Task: estimate the ML-r2SCAN shifted to the HSE06 gap result for W4YLi5O16 (No. 88).
Answer: direct absorption edge (α = 10 μm⁻¹) 6.22 eV

Task: estimate the ML-r2SCAN shifted to the HSE06 gap + SOC result for MnAt2 (No. 164).
Answer: direct absorption edge (α = 10 μm⁻¹) 3.06 eV

Task: estimate the ML-r2SCAN+rVV10 shifted to the HSE06 gap result for Rb6H4S (Cmcm).
Answer: direct absorption edge (α = 10 μm⁻¹) 3.97 eV

Q: What does ML-r2SCAN shifted to the HSE06 gap give for Ta4Rb2O11 (No. 167)?
A: The direct absorption edge (α = 10 μm⁻¹) is 5.25 eV.